Estimated by a model fitted to DFT

Task: estimate the estimated r2SCAN result for Si_int carrying total charge +2 in SnO2 (space group P42/mnm) (rutile).
Answer: long-range migration barrier 1.23 eV

Task: estimate the ML-predicted r2SCAN result for the -1 state of substitutional As on the F sublattice diffusing with a F vacancy in YF3 (orthorhombic).
Answer: kinetic barrier to long-range diffusion 1.68 eV

Task: estimate the ML-predicted HSE06 result for Ba interstitial in the +2 charge state in BN (space group F-43m) (zinc-blende).
Answer: energy barrier for diffusion (excluding formation) 2.33 eV

Task: estimate the estimated r2SCAN result for N in interstitial configuration in charge state -1 in HfO2 (space group Pca21) (polar orthorhombic).
Answer: diffusion barrier 0.87 eV

Q: What does estimated r2SCAN give for Nb migration by the vacancy mechanism in ZrN (space group Fm-3m) (rock-salt, on Zr's site, paired with a vacancy of Zr)?
A: The rate-limiting migration barrier is 4.43 eV.

Q: What does ML-predicted HSE06 give for S migration by the vacancy mechanism in CaF2 (space group Fm-3m) (fluorite-type, on F's site, paired with a vacancy of F, charge 0)?
A: The migration enthalpy is 1.75 eV.

Task: estimate the ML-predicted r2SCAN result for migration of interstitial Ru in InP (space group F-43m) (zinc-blende, charge +4).
Answer: hopping barrier for long-range diffusion 1.96 eV

Q: What does estimated r2SCAN give for the -1 state of the I interstitial in Si3N4 (β-phase)?
A: The hopping barrier for long-range diffusion is 0.13 eV.

Task: estimate the estimated r2SCAN result for Zr substituting Ga and migrating via a Ga vacancy, q = -1 in GaSb (space group F-43m) (zinc-blende).
Answer: migration barrier 1.87 eV

Task: estimate the surrogate HSE06 result for Fe on interstitial sites [+1] in ZnO (wurtzite).
Answer: rate-limiting migration barrier 0.48 eV

Q: What does ML-r2SCAN give for Ba(Be) diffusing via V(Be), q = -2 in BeO (space group P63mc) (wurtzite)?
A: The migration barrier is 2.59 eV.

Q: What does surrogate r2SCAN give for the interstitial Co atom, q = +3 in LiTaO3 (rhombohedral)?
A: The migration barrier is 2.48 eV.

Task: estimate the ML-predicted r2SCAN result for the Bi interstitial carrying total charge +1 in SiGe (space group F-43m) (ordered zinc-blende).
Answer: migration barrier 1.46 eV

Task: estimate the ML-predicted HSE06 result for Pd in interstitial configuration [+1] in CdTe (space group F-43m) (zinc-blende).
Answer: energy barrier for diffusion (excluding formation) 0.32 eV

Q: What does ML-estimated r2SCAN give for interstitial Mn in charge state +1 in GaN (wurtzite)?
A: The migration energy is 1.2 eV.

Q: What does estimated HSE06 give for the Se_Ge–V_Ge complex carrying total charge -2 in Ge (diamond-cubic)?
A: The energy barrier for diffusion (excluding formation) is 1.44 eV.

Task: estimate the ML-predicted HSE06 result for N_int^+3 in MgO (rock-salt).
Answer: activation energy for migration 1.36 eV

Q: What does ML-r2SCAN give for interstitially diffusing Mn carrying total charge -1 in BAs (space group F-43m) (zinc-blende)?
A: The migration enthalpy is 1.43 eV.

Q: What does estimated r2SCAN give for interstitial Au carrying total charge +2 in hafnon, HfSiO4?
A: The migration barrier is 0.54 eV.

Task: estimate the ML-HSE06 result for N_int^-1 in Al2O3 (corundum).
Answer: migration barrier 1.97 eV

Q: What does estimated r2SCAN give for Pd_Rh with a neighbouring V_Rh in Rh (fcc)?
A: The kinetic barrier to long-range diffusion is 1.82 eV.

Q: What does ML-estimated r2SCAN give for Br interstitial carrying total charge +1 in Sc2O3 (bixbyite)?
A: The rate-limiting migration barrier is 1.53 eV.

Q: What does estimated HSE06 give for mobile interstitial W [+2] in garnet Y3Al5O12?
A: The migration barrier is 1.42 eV.

Q: What does surrogate r2SCAN give for the +1 state of interstitial Pd in zinc-blende ZnSe?
A: The migration barrier is 0.23 eV.